Provenance: each value below was estimated by a machine-learned model emulating the named method, and none was calculated or measured. Some random noise has been added.

For a pair of adjacent defects in monolayer MoSe2 comprising an extra Ta atom on the monolayer and an adsorbed Mo atom (remark: all defects neutral), the binding energy at the ML-HSE06 level of theory is about 2.15 eV.
For C occupying one O site and As substituting for Sn side by side in litharge-type SnO, the neutral-pair binding energy (positive when the pair is more stable than its separate neutral parts) at the ML-HSE06 level of theory is 1.4 eV.
With ML-HSE06, the pairwise binding energy for a complex of an extra N atom between lattice sites and F on the S sublattice at nearest-neighbour separation in bulk 2H-WS2 (remark: all defects neutral) is 1.0 eV.
The ML-HSE06 value of the binding energy (separated minus paired, all defects neutral) for the nearest-neighbour configuration of the Cr_In substitutional defect and the Te_P substitutional defect in InP (F-43m) is 0.4 eV.
If you need the pair binding energy (energy of the isolated neutral defects minus that of the neutral pair) for the Ti_i defect and H occupying one O site in adjacent positions in the HfO2 (P21/c) lattice, ML-HSE06 gives 1.7 eV.
With exchange and correlation described by ML-HSE06, the binding energy (cost of moving the two defects far apart, all species neutral) for a defect pair in zinc-blende GaSb with F occupying one Sb site next to the Ca-on-Ga substitution is 3.0 eV.
With the ML-HSE06 functional, the binding energy (separated minus paired, all defects neutral) for Pt at an interstitial site with a single Br atom replacing N as its nearest neighbour in cubic BN works out to 1.3 eV.
Density functional theory with ML-HSE06 puts the complex binding energy (sum of the two neutral formation energies minus that of the neutral pair) for a vacant W site next to an extra vanadium atom between lattice sites in bulk 2H-WS2 at about 5.8 eV.
For zinc-blende GaP with a single Pd atom replacing Ga sitting right next to one Zn atom in place of a host Ga atom, the pair stabilization energy (energy saved by combining two neutral defects into a neutral complex) expected from ML-HSE06 is 0.2 eV.
Estimated pair binding energy (energy of the isolated neutral defects minus that of the neutral pair) for the nearest-neighbour pair of one Ti atom in an interstitial position and N occupying one O site in rutile GeO2 (ML-HSE06): 3.6 eV.
